Machine-learning estimates, not calculations

Q: What does ML-HSE06 give for C on N's site next to Ca on Ga's site in wurtzite GaN (remark: shallow levels aren't counted)?
A: The location of ε(+4/+2) above the valence band edge is 0.62 eV.

Q: What does ML-HSE06 give for scandium in place of one hafnium atom beside gallium at a hafnium site in HfZrO4 in Pc (an ordered alloy)?
A: The binding energy of the neutral pair is 0.82 eV.